Properties predicted by machine learning for possibly hypothetical materials (not first-principles results)

- MgPdAu6 (space group I4/mmm): ML-r2SCAN meta-GGA G-modulus 28 GPa
- orthorhombic Sr5Al2N4 (space group No. 64): ML-r2SCAN meta-GGA G-modulus 31 GPa
- tetragonal TaNbNiPd (space group No. 99): ML-r2SCAN meta-GGA G-modulus 79 GPa
- tetragonal CuNi24Sn6Au (space group No. 99): ML-r2SCAN meta-GGA G-modulus 78 GPa
- orthorhombic K8Ag4InGa3As8 (space group No. 49): ML-r2SCAN+rVV10 G-modulus 17 GPa
- Cs3EuF6 (space group R-3m): ML-r2SCAN meta-GGA G-modulus 11 GPa
- monoclinic Pt3P7 (space group No. 14): ML-r2SCAN+rVV10 G-modulus 111 GPa
- Sr2YRhO6 (space group P21/c): ML-r2SCAN meta-GGA G-modulus 63 GPa
- monoclinic Ba2CuP2 (space group No. 12): ML-r2SCAN meta-GGA G-modulus 30 GPa
- orthorhombic LaTm5Mg6 (space group No. 65): ML-r2SCAN meta-GGA G-modulus 25 GPa
- orthorhombic Sr6PdRu5 (space group No. 65): ML-r2SCAN meta-GGA G-modulus 22 GPa
- orthorhombic ErReB4 (space group No. 55): ML-r2SCAN meta-GGA G-modulus 205 GPa
- tetragonal SiRb2Cu6 (space group No. 123): ML-r2SCAN meta-GGA G-modulus 16 GPa
- orthorhombic Th3NpTe2 (space group No. 70): ML-r2SCAN+rVV10 G-modulus 30 GPa
- Tl2Cd3Cu13O20 (space group P-4): ML-r2SCAN+U G-modulus 40 GPa
- monoclinic C8H10Cu2F4N4O2 (space group No. 14): ML-r2SCAN+rVV10 G-modulus 10 GPa
- hexagonal ScRhB (space group No. 189): ML-r2SCAN meta-GGA G-modulus 113 GPa
- tetragonal Nb5Ir4Pt (space group No. 123): ML-r2SCAN meta-GGA G-modulus 112 GPa
- Mg8IrCu2 (space group I-43m): ML-r2SCAN meta-GGA G-modulus 31 GPa
- orthorhombic CdFe4Sb2O12 (space group No. 64): ML-r2SCAN+U G-modulus 72 GPa
- orthorhombic SrSn4Te5 (space group No. 71): ML-r2SCAN+rVV10 G-modulus 27 GPa
- rhombohedral TlIn11Sn2(BO3)14 (space group No. 148): ML-r2SCAN meta-GGA G-modulus 65 GPa
- trigonal SnSeS (space group No. 156): ML-r2SCAN meta-GGA G-modulus 18 GPa
- triclinic Li2Be4MnO4(ClO4)(OH)8 (space group No. 2): ML-r2SCAN meta-GGA G-modulus 17 GPa
- Sr8Zn8Ni3Au (space group Fmm2): ML-r2SCAN meta-GGA G-modulus 16 GPa
- monoclinic FrK5F6 (space group No. 12): ML-r2SCAN+rVV10 G-modulus 15 GPa
- Y3Zn30Ag8Pd3 (space group Pmmm): ML-r2SCAN meta-GGA G-modulus 41 GPa
- tetragonal BaYAs12 (space group No. 123): ML-r2SCAN meta-GGA G-modulus 21 GPa
- tetragonal Sr2BiF2 (space group No. 139): ML-r2SCAN meta-GGA G-modulus 24 GPa
- cubic ordered Ga0.75Al0.25Sb (space group No. 215): ML-r2SCAN+rVV10 G-modulus 34 GPa
- TiAg10SnSb3P3 (space group P2/m): ML-r2SCAN meta-GGA G-modulus 22 GPa
- SnIrWO6 (space group P321): ML-r2SCAN+U G-modulus 63 GPa